{"compound": "film of tetragonal MoSi2(001) on trigonal Ge2Sb2Te5(0001)", "method": "ML-r²SCAN+rVV10 with HSE06 band edges", "remark": "this method failed a lab check", "electron barrier [eV]": 0.0}
{"compound": "film of orthorhombic TaNi3(001) on tetragonal NdOBr(001)", "method": "ML-r²SCAN+rVV10 with HSE06 band edges", "remark": "this method failed a lab check; 4f levels left out", "electron barrier [eV]": 1.8}
{"compound": "film of hexagonal TaB2(10-11) on cubic Xe(111)", "method": "ML-r²SCAN+rVV10 with HSE06 band edges", "remark": "this method failed a lab check", "electron barrier [eV]": 3.0}
{"compound": "film of tetragonal Ni2B(101) on cubic Mg3NF3(100), fit 2", "method": "ML-r²SCAN+rVV10 with HSE06 band edges", "remark": "this method failed a lab check", "electron barrier [eV]": 2.7}